crystal & space group & method & unscreened intraband plasma energy [eV] \\
\hline
CaFe2SiNi4P3 & P-4 & ML-r²SCAN & 2.04 \\
Sr3Co2P4 & C2/m & ML-r²SCAN & 2.17 \\
Sc4Mg3As & R-3m & ML-r²SCAN & 2.71 \\
CuNb$_{2}$Sn$_{3}$Ti$_{3}$ & P6$_{3}$/mcm & ML-r²SCAN & 2.29 \\
Mg6IrAg5 & Immm & ML-r²SCAN & 5.99 \\
BaTaSi & P4/nmm & ML-r2SCAN+rVV10 & 2.72 \\
PtS$_{2}$Se$_{3}$Y$_{6}$ & C2/m & ML-r2SCAN+rVV10 & 2.54 \\
La4BiAsSe2 & P2/m & ML-r2SCAN+rVV10 & 3.50 \\
CaAl3Au4 & P4/mmm & ML-r²SCAN & 6.40 \\
Zr2AuIn2 & P4/mbm & ML-r²SCAN & 2.29 \\
AgLa$_{2}$ & Pnma & ML-r²SCAN & 2.59 \\
Fe$_{8}$ScZr$_{3}$ & R3m & ML-r²SCAN & 3.37 \\
FGeY & P6$_{3}$/mmc & ML-r²SCAN & 2.76 \\
GePd$_{6}$Sb$_{2}$ & P$\bar{6}$2m & ML-r²SCAN & 4.25 \\
InMg$_{2}$Sr$_{6}$ & Fmmm & ML-r²SCAN & 3.13 \\
RhIr2Sn3 & Pmc21 & ML-r²SCAN & 4.45 \\